Calculated results with some random noise added

According to approximate HSE06, a defect pair of aluminum at a substitutional site and arsenic at a substitutional site in diamond (C) has a transition level below conduction band (+2/+1) of 5.09 eV. According to approximate HSE06, a defect pair of nitrogen substituting for oxygen and sulfur substituting for oxygen in low quartz (SiO₂) (remark: the host may rearrange around N_O–S_O(+3); N_O–S_O(+3) may not be converged; the host may rearrange around N_O–S_O(+2)) has a transition level below conduction band (+3/+2) of 7.48 eV. According to approximate HSE06, La on Hf's site next to interstitial H in HfZrO4 (Pc) (an ordered alloy) (remark: the host may rearrange around La_Hf–H_i(+2)) has a transition level below conduction band (+2/+1) of 4.73 eV. At the approximate HSE06 level, aluminum substituting for titanium in anatase (TiO₂) (remark: the host may rearrange around Al_Ti(+1)) shows a transition level below conduction band (+1/0) of 3.59 eV. According to approximate HSE06, a defect pair of hafnium substituting for aluminum and an aluminum vacancy defect in sapphire (Al₂O₃) has a transition level below conduction band (0/-1) of 6.63 eV. According to approximate HSE06, a defect pair of magnesium substituting for hafnium and sulfur substituting for oxygen in monoclinic HfO₂ (P2₁/c) (remark: Mg_Hf–S_O(+6) may not be converged; Mg_Hf–S_O(+4) may not be converged) has a transition level below conduction band (+6/+4) of 4.43 eV. According to approximate HSE06, a defect pair of nitrogen substituting for carbon and nitrogen substituting for carbon in 4H-SiC (remark: N_C–N_C(+1) may not be converged) has a transition level below conduction band (+2/+1) of -0.04 eV. According to approximate HSE06, a defect pair of phosphorus substituting for germanium and phosphorus substituting for germanium in zinc blende SiGe (alloy with ordered site occupancy) (remark: P_Ge–P_Ge(0) can rearrange into a lower defect; P_Ge–P_Ge can rearrange into a lower defect) has a transition level below conduction band (+1/0) of 0.41 eV. At the approximate HSE06 level, an oxygen–zinc divacancy in InGaZnO₄ (P2/m) (alloy with ordered site occupancy) shows a transition level below conduction band (+1/0) of 2.56 eV. According to approximate HSE06, a defect pair of fluorine substituting for oxygen and a gallium vacancy defect in monoclinic Ga₂O₃ has a transition level below conduction band (+1/0) of 3.08 eV. At the approximate HSE06 level, a defect pair of aluminum substituting for silicon and silicon on the hafnium site in HfSiO₄ (I4₁/amd) (remark: Al_Si–Si_Hf can rearrange into a lower defect) shows a transition level below conduction band (-1/-2) of 1.21 eV. According to approximate HSE06, a defect pair of aluminum substituting for yttrium and hydrogen at an interstitial site in cubic Y₂O₃ (Ia3̄) has a transition level below conduction band (+1/-1) of 1.62 eV. At the approximate HSE06 level, a defect pair of titanium substituting for zirconium and a zirconium vacancy defect in baddeleyite (ZrO₂) (remark: the host may rearrange around Ti_Zr–v_Zr(-2); Ti_Zr–v_Zr can rearrange into a lower defect) shows a transition level below conduction band (-2/-4) of 3.46 eV.